A fitted model's guesses for real and hypothetical materials (not first-principles results).

MoO3 [P2_1/c], Bi_Mo | ML-r²SCAN, against HSE06's band edges | depth of the deepest CTL from the closest band edge: 1.46 eV
ordered Sc0.25Ga0.75N [Cm], K_i | ML-r²SCAN, against HSE06's band edges | depth of the deepest CTL from the closest band edge: 0.49 eV
Ge2P2Se6 [P2_1/c], H_i | ML-r²SCAN+rVV10, against HSE06's band edges | depth of the deepest CTL from the closest band edge: 0.91 eV
O6F5 [C2/c], H_i | ML-r²SCAN+rVV10, against HSE06's band edges | depth of the deepest CTL from the closest band edge: 0.64 eV
KSi2P3 [C2/c], Sc_Si | ML-r²SCAN, against HSE06's band edges | depth of the deepest CTL from the closest band edge: 0.62 eV
Ag2CdSiTe3S [Cm], Sn_i | ML-r²SCAN+rVV10, against HSE06's band edges | depth of the deepest CTL from the closest band edge: 0.465 eV
AgMgAlS3 [Cc], P_S | ML-r²SCAN+rVV10, against HSE06's band edges | depth of the deepest CTL from the closest band edge: 1.32 eV
Pb5Bi2S8 [P-3m1], interstitial H | ML-r²SCAN+rVV10, against HSE06's band edges | depth of the deepest CTL from the closest band edge: 0.132 eV
Ba3SrGe4O12 [I4mm], Co_Ge | ML-r²SCAN, against HSE06's band edges | depth of the deepest CTL from the closest band edge: 1.16 eV
In4GeS4 [Pa-3], Al_Ge | ML-r²SCAN, against HSE06's band edges | depth of the deepest CTL from the closest band edge: 0.58 eV
Ge2SiSe6 [C2/c], Co_Si | ML-r²SCAN+rVV10, against HSE06's band edges | depth of the deepest CTL from the closest band edge: 0.80 eV
ZnZrO3 [R3c], H_i | ML-r²SCAN, against HSE06's band edges | depth of the deepest CTL from the closest band edge: 1.02 eV
ordered Hg0.25Zn0.75S [I-42m], P_S | ML-r²SCAN+rVV10, against HSE06's band edges | depth of the deepest CTL from the closest band edge: 0.73 eV
Ag3VTe4 [P-43m], H_i | ML-r²SCAN, against HSE06's band edges | depth of the deepest CTL from the closest band edge: 0.399 eV
MgGeAs2 [I-42d], Ti on Ge's site | ML-r²SCAN, against HSE06's band edges | depth of the deepest CTL from the closest band edge: 0.345 eV
Ca3Si2O7 [P2_1/c], Cr_Si | ML-r²SCAN, against HSE06's band edges | depth of the deepest CTL from the closest band edge: 2.51 eV